Machine-learning estimates, not calculations

Q: What does ML-estimated HSE06 give for Nb on Hf's site next to interstitial Cu in polar orthorhombic HfO2?
A: The binding energy at E_F = the conduction band's bottom is 0.08 eV.

Q: What does ML-HSE06 give for a missing O atom paired with an extra, interstitial K atom in alpha-quartz SiO2?
A: The binding energy in the neutral charge state is 1.57 eV.

Task: estimate the ML-predicted HSE06 result for a nearest-neighbor pair of a F atom at an interstitial site and As substituting for Zr in baddeleyite (ZrO2).
Answer: equilibrium binding energy at the conduction band's bottom -0.16 eV

Task: estimate the ML-HSE06 result for substitutional B on the Al site directly beside Si at a site normally held by Al in alpha-Al2O3 (R-3c) (remark: shallow levels aren't counted).
Answer: ε(+2/+1) above the valence band maximum 0.5 eV